Estimated by a model fitted to DFT

1. monoclinic HfO2, V_Hf-Na_i associate: ML-HSE06 complex binding energy (V_Hf^{-} + Na_i^{+} ⇌ (V_Hf–Na_i)^{0}, positive if bound) 2.39 eV
2. alpha-GaN, Be_Ga-Hf_Ga associate: ML-HSE06 complex binding energy (neutral defects, positive if bound) 3.38 eV
3. Si-I, B_Si-S_Si associate: ML-estimated HSE06 complex binding energy (B_Si^{-} + S_Si^{+} ⇌ (B_Si–S_Si)^{0}, positive if bound) 0.5 eV
4. monoclinic ZrO2, La_Zr-Sn_Zr associate: ML-estimated HSE06 complex binding energy (EF at the CBM, positive if bound) -0.17 eV
5. rutile GeO2, Ca_Ge-Mg_Ge associate: ML-HSE06 complex binding energy (Ca_Ge^{2-} + Mg_Ge^{2-} ⇌ (Ca_Ge–Mg_Ge)^{4-}, positive if bound) -1.66 eV
6. cubic CaF2, O_F-V_Ca associate: surrogate HSE06 complex binding energy (O_F^{+} + V_Ca^{-} ⇌ (O_F–V_Ca)^{0}, positive if bound) 2.59 eV
7. 4H-SiC, P_C-Co_i associate: estimated HSE06 complex binding energy (neutral defects, positive if bound) 0.77 eV
8. cubic Y2O3 (space group Ia-3, No. 206), In_Y-Ti_Y associate: ML-estimated HSE06 complex binding energy (In_Y^{+} + Ti_Y^{+} ⇌ (In_Y–Ti_Y)^{2+}, positive if bound) 0.21 eV
9. zincblende GaAs, Be_Ga-K_Ga associate: ML-HSE06 complex binding energy (EF at midgap, positive if bound) 0.07 eV
10. 2H-AlN, As_N-C_N associate: estimated HSE06 complex binding energy (As_N^{2+} + C_N^{+} ⇌ (As_N–C_N)^{3+}, positive if bound) 1.74 eV
11. α-Al2O3 (space group R-3c, No. 167), Be_Al-Y_Al associate: ML-HSE06 complex binding energy (Be_Al^{0} + Y_Al^{0} ⇌ (Be_Al–Y_Al)^{0}, positive if bound) 0.51 eV
12. hexagonal La2O3 (space group P-3m1, No. 164), S_O-Te_O associate: estimated HSE06 complex binding energy (S_O^{2+} + Te_O^{2+} ⇌ (S_O–Te_O)^{4+}, positive if bound) 1.03 eV
13. α-quartz SiO2 (space group P3221), Li on Si's site next to O on Si's site: surrogate HSE06 complex binding energy (neutral defects, positive if bound) 3.08 eV
14. anatase (TiO2), S_O-Ni_i associate: estimated HSE06 complex binding energy (S_O^{2+} + Ni_i^{2+} ⇌ (S_O–Ni_i)^{4+}, positive if bound) -0.12 eV
15. cubic Sc2O3, Cu_Sc-V_O associate: ML-estimated HSE06 complex binding energy (Cu_Sc^{2-} + V_O^{+} ⇌ (Cu_Sc–V_O)^{-}, positive if bound) 1.43 eV
16. β-Si3N4 (space group P63/m, No. 176), Cd_Si-Ti_Si associate: ML-predicted HSE06 complex binding energy (EF at the VBM, positive if bound) 0.37 eV